Output of a DFT surrogate for real and hypothetical materials (not calculations)

When the (10-14) surface of FeGaF6 (R-3) (from the bulk band edges) is calculated with ML-r2SCAN+U, the E$_{vac}$ − E$_{VBM}$ is 11.26 eV.
When the (010) facet of orthorhombic SrSc$_{2}$SiO$_{6}$ (P2$_{1}$2$_{1}$2$_{1}$, #19) (from the bulk band edges) is calculated with ML-r²SCAN, the E$_{vac}$ − E$_{VBM}$ is 6.63 eV.
We ran ML-r²SCAN on the (001) facet of monoclinic CuBi$_{2}$F$_{8}$ (C2/m, #12) (from the bulk band edges) and found that its E$_{vac}$ − E$_{VBM}$ is 7.13 eV.
We ran ML-r2SCAN+rVV10 on the (10-2) surface of Mg2Zn4Hg3S9 (P21/m) (from the bulk band edges) and found that its E$_{vac}$ − E$_{VBM}$ is 6.21 eV.
When the (010) facet of monoclinic Cd$_{3}$V$_{2}$O$_{8}$ (P2$_{1}$/c, #14) (from the bulk band edges) is calculated with ML-HSE06, the E$_{vac}$ − E$_{VBM}$ is 8.19 eV.
We ran ML-r2SCAN+rVV10 on the (010) surface of SbAs3Pb4Se10 (P-1) (from the bulk band edges) and found that its E$_{vac}$ − E$_{VBM}$ is 5.23 eV.
We ran ML-HSE06 on the (100) facet of orthorhombic Ba$_{2}$YAlS$_{5}$ (Cmc2$_{1}$, #36) (from the bulk band edges) and found that its E$_{vac}$ − E$_{VBM}$ is 5.50 eV.
We ran ML-HSE06 on the (001) facet of monoclinic TlSrMnCl$_{5}$ (C2/c, #15) (from the bulk band edges) and found that its E$_{vac}$ − E$_{VBM}$ is 7.61 eV.